compound  method  remark  hole barrier from the first layer into the second [eV]
junction between Ga$_{0.6875}$In$_{0.3125}$P and Hg$_{0.3125}$Zn$_{0.6875}$S$_{0.9375}$Se$_{0.0625}$ grown on ZnTe(001)  ML-HSE06 + spin-orbit coupling  this method failed a lab check  0.55
junction between In$_{0.5}$Al$_{0.125}$Ga$_{0.375}$As and Al$_{0.0625}$In$_{0.9375}$As grown on In$_{0.5}$Al$_{0.5}$As(001)  ML-HSE06 + spin-orbit coupling  this method failed a lab check  -0.16
junction between AlSb$_{0.875}$As$_{0.125}$ and Ga$_{0.9375}$In$_{0.0625}$Sb grown on GaSb(001)  ML-HSE06 + spin-orbit coupling  this method failed a lab check  -0.54
junction between Al$_{0.4375}$Ga$_{0.5625}$As$_{0.25}$Sb$_{0.75}$ and CdSe grown on InAs(001)  ML-HSE06 + spin-orbit coupling  this method failed a lab check  1.22
junction between In$_{0.9375}$Ga$_{0.0625}$As$_{0.9375}$Sb$_{0.0625}$ and GaSb$_{0.8125}$As$_{0.1875}$ grown on GaSb(001)  ML-HSE06 + spin-orbit coupling  this method failed a lab check  -0.46
junction between Al$_{0.625}$Ga$_{0.375}$As$_{0.875}$P$_{0.125}$ and GaAs$_{0.125}$P$_{0.625}$Sb$_{0.25}$ grown on GaP(001)  ML-HSE06 + spin-orbit coupling  this method failed a lab check  -0.57
In0.5625Al0.1875Ga0.25As/Al0.875Ga0.125As0.3125Sb0.6875 on InAs(001)  ML-HSE06 + spin-orbit coupling  this method failed a lab check  -0.10
junction between Ga$_{0.9375}$Al$_{0.0625}$N and Al$_{0.9375}$In$_{0.0625}$N grown on In$_{0.3125}$Al$_{0.6875}$N(0001)  ML-HSE06 + spin-orbit coupling  this method failed a lab check  0.46
Zn0.8125Mg0.1875S0.1875Se0.8125/AlAs0.3125P0.6875 on AlAs0.9375Sb0.0625(001)  ML-HSE06 + spin-orbit coupling  this method failed a lab check  -0.50
junction between Hg$_{0.25}$Mg$_{0.75}$S$_{0.5625}$Te$_{0.4375}$ and Zn$_{0.25}$Cd$_{0.5}$Mg$_{0.25}$Se grown on AlSb(001)  ML-HSE06 + spin-orbit coupling  this method failed a lab check  0.19
junction between GaP and Al$_{0.75}$In$_{0.25}$P grown on GaAs(001)  ML-HSE06 + spin-orbit coupling  this method failed a lab check  0.53
junction between In$_{0.375}$Al$_{0.625}$As$_{0.4375}$Sb$_{0.5625}$ and AlSb$_{0.8125}$P$_{0.1875}$ grown on GaSb(110)  ML-HSE06 + spin-orbit coupling  this method failed a lab check  0.01
junction between MgTe$_{0.3125}$Se$_{0.6875}$ and MgTe$_{0.625}$S$_{0.375}$ grown on GaSb(001)  ML-HSE06 + spin-orbit coupling  this method failed a lab check  -0.29
junction between Ge$_{0.875}$Si$_{0.125}$ and Al$_{0.25}$Ga$_{0.75}$As$_{0.4375}$P$_{0.5}$Sb$_{0.0625}$ grown on Si(001)  ML-HSE06 + spin-orbit coupling  this method failed a lab check  0.75
GaSb/In0.25Al0.75As0.6875Sb0.3125 on GaSb(001)  ML-HSE06 + spin-orbit coupling  this method failed a lab check  0.55
junction between MgS and In$_{0.5}$Al$_{0.1875}$Ga$_{0.3125}$P grown on InP(001)  ML-HSE06 + spin-orbit coupling  this method failed a lab check  -1.85
junction between GaSb and Cd$_{0.25}$Mg$_{0.75}$S$_{0.9375}$Te$_{0.0625}$ grown on AlAs$_{0.625}$P$_{0.375}$(001)  ML-HSE06 + spin-orbit coupling  this method failed a lab check  2.54
junction between AlSb$_{0.5625}$As$_{0.4375}$ and Al$_{0.25}$Ga$_{0.75}$As$_{0.125}$Sb$_{0.875}$ grown on AlSb(001)  ML-HSE06 + spin-orbit coupling  this method failed a lab check  -0.43
CdO/Al0.0625Ga0.9375N on AlN(10−10)  ML-HSE06 + spin-orbit coupling  this method failed a lab check  0.47
InP/In0.4375Al0.5625As on GaAs(001)  ML-HSE06 + spin-orbit coupling  this method failed a lab check  -0.15
junction between In$_{0.1875}$Al$_{0.8125}$As$_{0.5}$P$_{0.5}$ and Si$_{0.125}$Ge$_{0.84375}$Sn$_{0.03125}$ grown on GaAs(110)  ML-HSE06 + spin-orbit coupling  this method failed a lab check  -1.27
junction between Al$_{0.0625}$Ga$_{0.9375}$As$_{0.875}$P$_{0.125}$ and Zn$_{0.5}$Mg$_{0.5}$S$_{0.5}$Se$_{0.5}$ grown on GaAs(001)  ML-HSE06 + spin-orbit coupling  this method failed a lab check  1.60
junction between In$_{0.3125}$Ga$_{0.6875}$As$_{0.25}$Sb$_{0.75}$ and InSb grown on InAs(001)  ML-HSE06 + spin-orbit coupling  this method failed a lab check  -0.38
junction between Al$_{0.6875}$In$_{0.3125}$As and AlP$_{0.125}$As$_{0.875}$ grown on In$_{0.8125}$Al$_{0.1875}$As(001)  ML-HSE06 + spin-orbit coupling  this method failed a lab check  0.08